Formula & Symmetry & Theory & Hole effective mass along the c axis [mₑ] \\
\hline
Y2MnC4O12 & Cmme & ML-r²SCAN+U & 10.4 \\
CsRuF$_5$ & #15 & ML-r²SCAN & 4.3 \\
MgZn$_4$CdO$_6$ & #71 & ML-r²SCAN & 1.72 \\
Na2TaVN4 & I-4 & ML-r²SCAN & 2.37 \\
K$_3$RbAg$_2$H$_6$ & #161 & ML-r²SCAN & 4.1 \\
ZrSn$_5$SeS$_6$ & #166 & ML-r²SCAN+rVV10 & 0.34 \\
La5Sc2PtSe11 & P-1 & ML-r²SCAN+rVV10 & 3.3 \\
Sr$_2$NiTeO$_6$ & #148 & ML-r²SCAN & 1.91 \\
Na5RuO4F2 & Amm2 & ML-r²SCAN & 19.3 \\
chlormanganokalite (K$_4$MnCl$_6$) & - & ML-r²SCAN+U+rVV10 & 9.9 \\
Ba$_3$SrLi$_2$Ni$_6$GeS$_{13}$ & #121 & ML-r²SCAN & 2.46 \\
Ag$_3$IrPt$_3$W$_2$O$_{12}$ & #5 & ML-r²SCAN & 2.14 \\
B$_8$H$_8$N$_2$O$_6$ & #14 & ML-r²SCAN+rVV10 & 5.0 \\
KBaVPd$_3$S$_7$ & #15 & ML-r²SCAN+rVV10 & 1.72 \\
Cs2ZrW3O12 & R-3m & ML-r²SCAN & 1.59 \\
K4Au2BiSb & Amm2 & ML-r²SCAN+rVV10 & 1.70 \\
CaSnO$_3$ & #74 & ML-r²SCAN & 2.08 \\
Ac$_3$CuSiSe$_7$ & #173 & ML-r²SCAN+rVV10 & 2.91 \\
Mg$_3$Bi$_2$ & #164 & ML-r²SCAN+rVV10 & 0.096 \\
K$_6$Nb$_3$SeS$_2$I$_{15}$ & #33 & ML-r²SCAN+rVV10 & 2.81 \\
BaCa2WN4 & Pmn21 & ML-r²SCAN & 3.4 \\
Zr2SiO6 & P-1 & ML-r²SCAN & 2.70 \\
SrZnPdAuO$_4$ & #148 & ML-r²SCAN & 5.5 \\
YScIrO$_6$ & #163 & ML-r²SCAN & 3.7 \\
Mn2CaNpO4 & P2/m & ML-r²SCAN & 4.7 \\
Y$_3$LaTe$_6$ & #36 & ML-r²SCAN+rVV10 & 0.54 \\
LaIH2 & P21/m & ML-r²SCAN+rVV10 & 1.34 \\
PbBi2Nb2O9 & Pnma & ML-r²SCAN & 3.1 \\
RbGdMnSe3 & Cmcm & ML-r²SCAN+rVV10 & 4.6 \\
C$_{12}$H$_{14}$CuF$_3$O$_2$ & #2 & ML-r²SCAN+rVV10 & 7.0 \\
BaAs$_2$S$_6$ & #64 & ML-r²SCAN & 1.55 \\
LiSe & I4/mcm & ML-r²SCAN+rVV10 & 0.95 \\